ML estimates for known or invented materials (not calculations)

With ML-r²SCAN+rVV10, we obtain for In3Mo4Se8 (R-3m, rhombohedral) a reflectance (550 nm) of 40.0 %.
With ML-r2SCAN, we obtain for Sr2SiZn4Mo3 (P-4m2, tetragonal) a reflectance (550 nm) of 54.5 %.
Calculations on Ac3AuN3 (P4/mmm, tetragonal) with ML-r2SCAN yield a reflectance (550 nm) of 19.4 %.
Calculations on Sc5ZnGe6 (I-4m2, tetragonal) with ML-r2SCAN yield a reflectance (550 nm) of 51.5 %.
With ML-r2SCAN, we obtain for MgNb2Zn6 (R-3m) a reflectance (550 nm) of 49.1 %.
Calculations on YV2SiSn (C2/m) with ML-r2SCAN yield a reflectance (550 nm) of 49.6 %.
Calculations on SrCa2Ag2Sn2 (R-3m, rhombohedral) with ML-r2SCAN yield a reflectance (550 nm) of 54.7 %.
Calculations on Y2Ag3ZnSn4 (P-4m2) with ML-r2SCAN yield a reflectance (550 nm) of 56.6 %.
Calculations on Ba3Pd2Ge7 (Cmmm, orthorhombic) with ML-r2SCAN yield a reflectance (550 nm) of 53.9 %.
Calculations on Ba2BiAu2Se5 (C2/m) with ML-r2SCAN yield a reflectance (550 nm) of 33.6 %.
Calculations on Sc5Rh4Co (R3, rhombohedral) with ML-r2SCAN yield a reflectance (550 nm) of 45.2 %.
Calculations on Pt4HgCdB2 (I-42m) with ML-r2SCAN yield a reflectance (550 nm) of 50.9 %.
Calculations on Mg2Pd4AlCu3 (P-4m2, tetragonal) with ML-r2SCAN yield a reflectance (550 nm) of 62.8 %.
With ML-r2SCAN, we obtain for Zn5As2 (Ibam, orthorhombic) a reflectance (550 nm) of 57.0 %.
With ML-r2SCAN, we obtain for CoRuCdGe (F-43m, cubic) a reflectance (550 nm) of 53.4 %.
With ML-r2SCAN, we obtain for Ca3Y2Zn6Sn8Pt (P-1, triclinic) a reflectance (550 nm) of 57.2 %.
Calculations on Tm2Zn17 (R-3m, rhombohedral) with ML-r2SCAN yield a reflectance (550 nm) of 59.5 %.
Calculations on Sr2NbPt9 (P4/mmm) with ML-r2SCAN yield a reflectance (550 nm) of 60.6 %.
Calculations on BaRh4Ag8 (I4/mmm, tetragonal) with ML-r2SCAN yield a reflectance (550 nm) of 53.8 %.
Calculations on SrZr2Al6Ir2Pd3Pt (P-4m2) with ML-r2SCAN yield a reflectance (550 nm) of 51.9 %.
Calculations on Ca6Lu2Hf3Ir6Pb4 (I4/mmm) with ML-r2SCAN yield a reflectance (550 nm) of 45.5 %.
With ML-r2SCAN, we obtain for SrNi5Au7 (Imm2, orthorhombic) a reflectance (550 nm) of 55.2 %.
Calculations on Al4In2Fe7Au6 (P42/mnm, tetragonal) with ML-r2SCAN yield a reflectance (550 nm) of 56.8 %.
With ML-r2SCAN, we obtain for Sr5La15Ni8AgAu3 (R3) a reflectance (550 nm) of 54.9 %.